All values below are estimates from a machine-learned model of what the named method would give, not calculations or measurements. Some random noise has been added.

For an overlayer of Ni(111) on Ta-ended TaN(0001) (tungsten carbide structure) with 0.62 ML of F at the buried interface (remark: not checked against measurements), the ML-estimated r2SCAN film-substrate work of separation (including relaxation, with the impurity remaining on the surface where it is more stable) is 0.0 J/m².
When In(101) on Al-ended 211 MAX-type V2AlC(0001) with 7.7 atoms/nm² of S trapped beneath the film (remark: this method has passed no lab check, and failed one on pairs that react) is treated with ML-estimated r2SCAN+rVV10, the relaxed separation energy per unit area is 0.6 J/m².
ML-estimated r2SCAN+rVV10 work of separation after relaxation for Ir(111) deposited over C at an areal density of 2.2 nm^-2 on MgWO4(010) (wolframite structure) (remark: this method failed a lab check: a work of adhesion's change between two substrates): about 0.50 J/m².
ML-estimated r2SCAN puts the relaxed work of separation (impurity left on the energetically preferred surface) for the Pt3Sn(111)/PbO(001) (litharge structure) interface after the addition of 11.4 S atoms per square nanometre (remark: not checked against measurements) at 0.2 J/m2.
